Estimates for ideal, clean interfaces

Q: What does ML-r2SCAN+rVV10 give for tetragonal In (110)/trigonal La2O3 (0001) (remark: this method failed a lab check: work of separation)?
A: The separation work is 0.52 J m-2.

Task: estimate the ML-r2SCAN+rVV10 result for orthorhombic LaRh (010)/cubic Fe3O4 (100).
Answer: separation work 2.12 J m-2

Q: What does ML-r2SCAN+rVV10 give for trigonal Ni2In3 (0001)/hexagonal PbI2 (0001) (remark: this method failed a lab check: work of separation)?
A: The separation work is 0.31 J m-2.

Task: estimate the ML-r2SCAN+rVV10 result for trigonal MgO2H2 (0001)/rhombohedral La4Ti3O12 (0001).
Answer: separation work 1.21 J m-2

Q: What does ML-r2SCAN+rVV10 give for Pm-3m HoMg(100) on P63/mcm Zr5Si3(10-10)?
A: The separation work is 2.8 J m-2.

Q: What does ML-r2SCAN+rVV10 give for Amm2 KNbO3(100) on Pnnm FeP2(101)?
A: The separation work is 0.47 J m-2.

Q: What does ML-r2SCAN+rVV10 give for P213 PtAl(110) on F-43m InP(110) (remark: this method failed a lab check: work of separation)?
A: The separation work is 1.81 J m-2.

Task: estimate the ML-r2SCAN+rVV10 result for K(110) on V2C(110) (ζ-Fe2N structure) (remark: this method has passed no lab check, and failed one on pairs that react).
Answer: ideal work of separation (W_sep) 1.02 J m-2

Q: What does ML-r2SCAN+rVV10 give for trigonal CaCd2Sb2 (0001)/trigonal CaI2 (0001)?
A: The separation work is 0.24 J m-2.

Q: What does ML-r2SCAN+rVV10 give for hexagonal WC (10-10)/cubic Ir2P (100)?
A: The separation work is 6.36 J m-2.

Task: estimate the ML-r2SCAN+rVV10 result for Sn (100) bonded to TiB (101) (remark: this method has passed no lab check, and failed one on pairs that react).
Answer: ideal work of separation (W_sep) 2.3 J m-2

Task: estimate the ML-r2SCAN+rVV10 result for cubic InP (111)B/rhombohedral Sb2Te3 (0001).
Answer: separation work 0.41 J m-2